Estimated by a model fitted to DFT

Ti(0001) on a Sc-terminated ScB2(11−21) substrate by estimated r2SCAN+rVV10 (remark: this method has passed no lab check, and failed one on pairs that react) => work of separation 2.94 J/m²
Pm-3m TiRe(110) on I4/mmm ZrAl3(101) by estimated r2SCAN+rVV10 => work of separation 4.03 J/m²
Pt3Sn(111) on a N-terminated Ta2N(11−21) substrate by estimated r2SCAN+rVV10 (remark: this method has passed no lab check, and failed one on pairs that react) => work of separation 2.26 J/m²
I4/mmm K2MgH4(001) on P41212 MgAs4(101) by estimated r2SCAN+rVV10 => work of separation 0.52 J/m²